Within ML-DFT (r2SCAN), Al₄CuO₂ (130) (Cmcm, no. 63) is found to have a H adsorption energy (r2SCAN) of -0.6 eV.
Within ML-DFT (r2SCAN), Fe4CoGe (P4/mmm) is found to have a formation enthalpy of 0.0 eV atom⁻¹.
Within ML-DFT (r2SCAN), VTh₂N₃ (015) (Immm, no. 71) is found to have a specific surface energy of 1.6 J/m^2.
Within ML-hybrid DFT (HSE06), La₂O₂Se (C2/c, no. 15) is found to have an optical permittivity ε_opt of 5.1.
A pair of Ba_Ge and Ge_Ba antisite defects in Ba₂CaGeSe₄ (P2/m, no. 10) (charge: 0) was studied in ML-r2SCAN+rVV10, where its site-exchange energy for two neighboring atoms equals -0.2 eV.
WC (101̄0) deposited on CaO (100) was studied in ML-r2SCAN+rVV10 with HSE06 band edges (remark: this method failed a lab check), where its Schottky barrier to the conduction band equals 4.2 eV.
Within ML-RPBE, MoNiP (100) (Pnma, no. 62) is found to have a DFT (RPBE) adsorption energy for S* of -1.9 eV.
wolframite-type NaScW₂O₈ was studied in ML-hybrid DFT (HSE06), where its estimated electronic band gap equals 5.0 eV.